ML-DFT (r2SCAN) gives MoB/β-Ga2O3(-201) a specific interface energy γ_i of 1.76 J/m².